Values estimated by a neural network for possibly hypothetical materials.

crystal  symmetry  case  method  E_sol relative to the pure solute element [eV]
V  Pm-3n  La at infinite dilution  ML-r2SCAN  3.53
Mo  Im-3m  Ca at infinite dilution  ML-r2SCAN  2.86